Estimated by a model fitted to DFT

crystal  space group  case  method  remark  (0/-1) thermodynamic transition level above the valence band edge [eV]
orthorhombic HfO₂  Pca2₁  complex formed by vanadium in an interstitial position and O-site S  ML-predicted HSE06 hybrid DFT  shallow levels aren't counted  4.78